Values estimated by a neural network for materials that may not exist (not first-principles results).

| Compound | Space group | System | Theory | Remark | Result |
|---|---|---|---|---|---|
| Ca2SeO | P-4m2 | - | ML-r2SCAN+rVV10 | - | Pugh's ratio B/G 3.44 |
| ScPt3(111) (Pm-3m) on top of YRh2(100) (Fd-3m) | - | - | ML-r2SCAN+rVV10 | - | junction contact potential 0.80 eV |
| La2InTe3 | P4/nmm, tetragonal | - | ML-r2SCAN+rVV10 | - | average elastic wave velocity vm 2.07 km s⁻¹ |
| U2K12P7 | P-6 | - | ML-DFT-r2SCAN | - | bandgap calculated with spin–orbit coupling (SOC) 0.22 eV |
| CaZn3Cd5Si6P14 | C2/m, monoclinic | at 300 K | ML-DFT-r2SCAN | - | lattice thermal conductivity along the c axis 3.49 W/(m K) |
| Pb(111) on TiO2(110) (rutile structure) | - | - | ML-r2SCAN+rVV10 | this method failed a lab check | interfacial work of adhesion (bounded above by 2γ of the metal) 0.77 J/m² |
| Mn2Ta5S10 | C2221, orthorhombic | - | ML-r2SCAN+rVV10 | - | energy advantage of parallel spin alignment over the best alternative arrangement -6 meV per magnetic atom |
| Li6AuH3F2 | C2/m, monoclinic | - | ML-r2SCAN+rVV10 shifted to the HSE06 gap | - | refractive index n (λ = 589 nm) 2.52 |